ML estimates

Q: What does ML-r2SCAN+rVV10 give for the (201̄) surface of SbFeS in C2/m, #12?
A: The ionization energy is 4.7 eV.

Q: What does ML-r²SCAN give for Cu solute in Au at 650 K?
A: The segregation free energy at grain boundaries (ΔF_seg) is -0.2 eV.

Task: estimate the ML-HSE06 + spin-orbit coupling result for the junction between GaAs₀.₄₃₇₅P₀.₅₆₂₅ and In₀.₁₈₇₅Ga₀.₈₁₂₅As (substrate: InP(110)) (remark: this method failed a lab check).
Answer: Ev(GaAs₀.₄₃₇₅P₀.₅₆₂₅) - Ev(In₀.₁₈₇₅Ga₀.₈₁₂₅As) -0.1 eV

Task: estimate the ML-r2SCAN+rVV10 with HSE06 band edges result for LiYF₄ (112) covered by Pb (111).
Answer: φBn 3.7 eV

Q: What does ML-r²SCAN give for Pb₃Pd₅SnFeLa₁₇ in P4mm, #99?
A: The free-carrier plasma frequency is 1.9 eV.

Task: estimate the ML-r²SCAN result for Sr₂Sb₂P₂PdRh₃ in I4mm, #107.
Answer: predicted band gap 0.0 eV

Task: estimate the ML-r2SCAN+rVV10 result for Y at infinite dilution in In in R3̄m, #166.
Answer: dissolution energy from the elemental solute -1.1 eV

Q: What does ML-r²SCAN give for amorphous B73Ni27 (remark: a learned potential made the glass)?
A: The formation energy per atom is 0.1 eV atom⁻¹.